Estimates from a network trained on simulations for real and hypothetical materials.

Compound; Space group; Functional; r²SCAN orientation-averaged coefficient of linear thermal expansion at 300 K [ppm/°C]
PtTl2; Fd-3m; ML-r2SCAN, quasi-harmonic to first order; 19.4